- SrZnH4 in Cmc21: ML-DFT-r2SCAN largest thickness coupling k2 6.03 %
- Sn2CdAg4Te7 in Cc, #9: ML-DFT-r2SCAN largest thickness coupling k2 0.12 %
- InMg2CuSe4 in I-42m, #121: ML-DFT-r2SCAN largest thickness coupling k2 0.64 %
- Al6ZnGeP8 in Pmn21, #31: ML-DFT-r2SCAN largest thickness coupling k2 0.02 %
- PdSrBaO3 in Imm2, #44: ML-DFT-r2SCAN largest thickness coupling k2 0.35 %
- SrGa2SiN4 in I-42m: ML-DFT-r2SCAN largest thickness coupling k2 0.62 %
- K3Nb(O2)4 in I-42m: ML-DFT-r2SCAN largest thickness coupling k2 2.21 %
- PbAg2MgSe2S2 in C2, #5: ML-DFT-r2SCAN largest thickness coupling k2 1.84 %